These calculated values have been blurred a little, so none is exact

With approximate HSE06, we obtain for an oxygen atom at an interstitial site beside germanium on the zirconium site in monoclinic ZrO2 a +2/+1 transition level relative to the CBM (downward) of 4.12 eV.